Surrogate-model predictions

Calculations on the O_C-Co_i pair in diamond with ML-HSE06 yield a binding energy (positive if they attract) (O_C(0) + Co_i(0) → O_C–Co_i(0)) of 3.8 eV.
Calculations on Mg substituting for O and an extra Cu atom between lattice sites on neighbouring sites in MgO (space group Fm-3m) with ML-estimated HSE06 yield a fixed-charge binding energy (q = -3) of 1.07 eV.